Rough figures, taken from calculations and perturbed at random.

Going by approximate r2SCAN meta-GGA, the 2D migration barrier in the (0 0 1) plane for Br migration by the interstitial mechanism in WSe2 (P63/mmc, bulk 2H, charge +1) should be about 0.40 eV.
System: Si hopping between interstitial positions in wurtzite beryllium oxide (P6_3mc, 4+ charge state) (remark: In r2SCAN another form that isn't compact lies up to 0.5 eV below the one that the barrier counts from); functional: approximate HSE06 hybrid DFT; 2D migration barrier in the (0 0 1) plane: about 2.48 eV.
For the Ni–vacancy pair moving on the Rh sublattice in rhodium, the three-dimensional migration energy at the approximate r2SCAN meta-GGA level of theory is 1.4 eV.
Turning to C migration by the interstitial mechanism in ZrO2 (P21/c, monoclinic, charge +4), the approximate r2SCAN meta-GGA migration barrier Em in the [0 0 1] direction amounts to 0.6 eV.
With exchange and correlation described by approximate r2SCAN meta-GGA, the migration barrier Em in the [0 0 1] direction for Br hopping between interstitial positions in α-quartz silica (P3_221, 1+ charge state) is 0.04 eV.
We report the approximate HSE06 hybrid DFT three-dimensional migration energy for Ti hopping between interstitial positions in rhombohedral lanthanum aluminate (R-3c, 4+ charge state) (remark: In r2SCAN a form with the displaced host atom further from the guest, or the host further rearranged, lies up to 0.3 eV below the lowest compact form) as 2.6 eV.
The approximate r2SCAN meta-GGA number for the 2D migration barrier in the (0 0 1) plane of He hopping between interstitial positions in hexagonal boron nitride (P6_3/mmc, neutral charge state) is 0.00 eV.
Approximate r2SCAN meta-GGA predicts the three-dimensional migration energy for the Zr–vacancy pair moving on the Rh sublattice in rhodium to be 2.0 eV.
In the case of Mn hopping between interstitial positions in bixbyite yttrium oxide (Ia-3, 3+ charge state, unpaired electrons: 4) (remark: r2SCAN's barrier changed by -0.33 eV from the smaller supercell to the larger, so it may not be converged in the cell's size), the three-dimensional migration energy from approximate HSE06 hybrid DFT is about 0.98 eV.
Modelling the Sb–vacancy pair moving on the As sublattice in aluminum arsenide (1+ charge state) (remark: The lowest form's or the saddle's largest moves, in the smaller cell and then in HSE06, add up to over 0.8 Å, so HSE06's value is less sure) with approximate HSE06 hybrid DFT, one finds that the three-dimensional migration energy is 3.11 eV.
Modelling Co migration by the interstitial mechanism in ZrO2 (P21/c, monoclinic, charge +3, unpaired electrons: 2) (remark: If the spin changes on the way, to 4 unpaired electrons, the barrier in r2SCAN could be as low as 2.93 eV) with approximate HSE06 hybrid DFT, one finds that the 2D migration barrier in the (1 0 0) plane is about 2.8 eV.
Approximate HSE06 hybrid DFT | the N–vacancy pair moving on the Si sublattice in 4H-silicon carbide (P6_3mc, 1+ charge state) (remark: In r2SCAN a form with the empty site further from the guest, or the host further rearranged, lies up to 0.9 eV below the lowest compact form; In r2SCAN the search met a form with two or more host atoms on other elements' sites, 7.3 eV under the path's top; The program warned of excitonic_instability at the lowest form or on the highest hop, so an electronic state may not be the lowest; At the highest saddle the closed shell isn't the lowest electronic state) | 2D migration barrier in the (0 0 1) plane | about 8.2 eV
We consider Ge hopping between interstitial positions in orthorhombic yttrium fluoride (Pnma, 4+ charge state), for which the approximate r2SCAN meta-GGA migration barrier Em in the [0 1 0] direction is 1.8 eV.
Going by approximate r2SCAN meta-GGA, the three-dimensional migration energy for N migration by the vacancy mechanism in GeO2 (P42/mnm, rutile, on O's site, paired with a vacancy of O, charge +1) should be about 2.43 eV.
Entry for Hf migration by the interstitial mechanism in In2O3 (Ia-3, bixbyite, charge +4) (remark: In r2SCAN a form with the displaced host atom further from the guest, or the host further rearranged, lies up to 0.9 eV below the lowest compact form): approximate r2SCAN meta-GGA three-dimensional migration energy = 1.20 eV.
Using approximate r2SCAN meta-GGA, we find that the 2D migration barrier in the (0 0 1) plane for Au hopping between interstitial positions in hexagonal lanthanum oxide (P-3m1, 1+ charge state) is 0.49 eV.
Approximate HSE06 hybrid DFT | Zn hopping between interstitial positions in gallium antimonide (neutral charge state) (remark: At the lowest form or the saddle a carrier is only weakly bound, and spreads over much of the supercell) | three-dimensional migration energy | 1.41 eV
